Estimates, from a fitted model

Columns: ML-estimated energy gap [eV]; ML-estimated Young modulus [GPa]; ML-estimated thermal conductivity [W/(m K)]; ML-estimated bulk modulus K [GPa]
Ga(SO4)(OH) (C2/c) = 6.28 103 3.35 60
Tl<sub>1.7</sub>Eu<sub>0.3</sub>Te<sub>3</sub> = 0.31 29.1 0.60 28.2
Cu0.22Bi1.7Sb0.3Se3 = 0.67 42.5 0.57 39.7
Tb<sub>2</sub>TeS<sub>2</sub> = 2.18 70 2.10 56
MgTiNb<sub>2</sub>O<sub>8</sub> = 3.63 194 2.09 164
Rb<sub>3</sub>Zn<sub>2</sub>P<sub>3</sub>H<sub>12</sub>O<sub>17</sub> = 6.05 38.5 0.86 29.9
LaOBr<sub>0.875</sub>I<sub>0.125</sub> = 5.18 72 2.60 46.7
Rb<sub>2</sub>NaGdCl<sub>6</sub> = 5.82 27.0 0.97 21.7
YSBr = 3.85 39.5 2.85 24.6
Sr<sub>0.05</sub>Ba<sub>0.95</sub>O<sub>1.968</sub> = 3.83 87 1.56 77
TePdO<sub>3</sub> = 2.25 48.8 4.65 36.2
LiBr<sub>0.72</sub>Cl<sub>0.28</sub> = 7.56 42.5 1.42 28.5
AlSb<sub>0.94</sub>As<sub>0.06</sub> = 1.62 77 23.9 58
Fe<sub>0.06</sub>La<sub>0.94</sub>SeF = 2.05 99 2.26 84
AgLiMoO<sub>4</sub> (F-43m, no. 216) = 3.35 43.3 1.20 67
SnRu<sub>2</sub>C<sub>5</sub>Br<sub>6</sub>O<sub>5</sub> = 2.58 15.4 1.89 9.4
Cs<sub>2</sub>HgSe<sub>2</sub>(K<sub>2</sub>O)<sub>2</sub> = 2.09 25.8 0.63 22.3
InSI = 2.64 27.1 1.25 18.8
Rb<sub>2</sub>Li<sub>2</sub>MnSn<sub>6</sub>O<sub>16</sub> = 2.57 129 2.99 109
Rb<sub>2</sub>HgSe<sub>2</sub> (Pbam, no. 55) = 2.68 21.0 0.70 17.8
Cs4CuSb2Cl11.8Br0.2 = 1.23 19.2 0.379 15.9
PbSe<sub>0.99</sub>Cl<sub>0.01</sub> = 0.25 67 1.67 51
Nd4Sb3Se8Cl = 1.10 64 1.34 55
Dy<sub>4</sub>S<sub>7</sub> = 2.33 112 2.04 90
CaP4O11 = 7.65 68 2.23 49.5
Pr<sub>0.95</sub>Ce<sub>0.05</sub>FeO<sub>3</sub> (Pnma, no. 62) = 2.06 209 4.81 174
Ga<sub>1.3</sub>Al<sub>0.7</sub>HgSe<sub>4</sub> = 2.17 55 1.02 41.7
Sr2TaAl0.1In0.9O6 = 4.16 196 3.05 159
Mn<sub>3</sub>CdGa<sub>2</sub>Ag<sub>2</sub>S<sub>8</sub> = 2.75 53 1.06 61
ZnGe<sub>0.15</sub>Si<sub>0.85</sub>As<sub>2</sub> = 1.72 110 9.1 74
FeI<sub>3</sub> = 2.65 20.1 1.11 12.8
CsTi<sub>0.44</sub>W<sub>1.56</sub>O<sub>6</sub> = 3.37 99 1.30 73